Q: What does ML-r²SCAN+U give for triclinic La$_{2}$MgFeO$_{6}$ in P-1, #2 (remark: without LO-TO splitting)?
A: The ω$_{max}$(Γ) is 717 cm-1.

Task: estimate the ML-HSE06 + SOC result for the Ga$_{0.8125}$In$_{0.1875}$Sb/In$_{0.3125}$Al$_{0.6875}$As$_{0.5}$Sb$_{0.5}$ heterojunction (substrate: ZnSe(001)) (remark: this method failed a lab check).
Answer: valence band step from the second layer to the first layer 0.78 eV

Q: What does ML-r2SCAN give for monoclinic Ba$_{4}$Sr$_{5}$Zn$_{2}$ in P2/m, #10?
A: The bulk modulus K is 11.7 GPa.

Q: What does ML-r²SCAN+rVV10 give for 75TiO$_{2}$–25ZrO$_{2}$ glass (mol%) (remark: a learned potential made the glass)?
A: The Young's modulus of elasticity is 129 GPa.

Task: estimate the ML-r2SCAN result for the (105) surface of Mn2Pd3 in I4/mmm.
Answer: WF 4.56 eV

Task: estimate the ML-HSE06+D3 result for K4Zn3As2S2 in Pccm.
Answer: E$_{f}$ -0.85 eV per atom

Q: What does ML-r2SCAN give for tetragonal K$_{10}$Ge$_{3}$Pd$_{3}$ in P-4b2, #117?
A: The E$_{f}$ is -0.14 eV per atom.

Task: estimate the ML-r²SCAN+rVV10 result for Ba2RhP in Amm2.
Answer: bulk modulus K 40.3 GPa

Task: estimate the ML-r²SCAN with hybrid band edges result for amorphous Ga0.7Tm0.3O1.5 on GaN (remark: a learned potential made the glass; this method failed a lab check; 4f levels left out).
Answer: electron tunneling barrier 0.72 eV

Task: estimate the ML model of a dielectric-dependent hybrid + SOC result for the β-Ga$_{1.5}$Al$_{0.5}$O$_{3}$/β-AlGa$_{0.5}$In$_{0.5}$O$_{3}$ heterojunction (substrate: β-Al$_{0.25}$Ga$_{1.75}$O$_{3}$(010)) (remark: this method failed a lab check).
Answer: conduction band step from the first layer to the second layer -0.49 eV

Task: estimate the ML-r2SCAN result for triclinic Y$_{3}$Sc$_{3}$Bi$_{2}$O$_{12}$ in P-1, #2.
Answer: E$_{f}$ -3.18 eV per atom

Q: What does ML-HSE06 + SOC give for In0.6875Ga0.3125As/In0.6875Al0.3125P on In0.375Al0.625As(001) (remark: this method failed a lab check)?
A: The valence band step from the second layer to the first layer is 0.65 eV.

Task: estimate the ML-HSE06 result for cubic Sc$_{3}$As$_{5}$O$_{12}$ in I-43m, #217.
Answer: high-frequency dielectric constant 4.17

Task: estimate the ML-r2SCAN result for Zn7Cd8NiO16 in P-3m1.
Answer: high-frequency dielectric constant 5.66

Q: What does ML-r2SCAN give for the (131) surface of monoclinic Sc$_{10}$InSbS$_{8}$ in C2/m, #12?
A: The WF is 3.18 eV.

Task: estimate the ML-r2SCAN result for the (111) surface of Ti4PdC2 in Cmcm.
Answer: WF 3.86 eV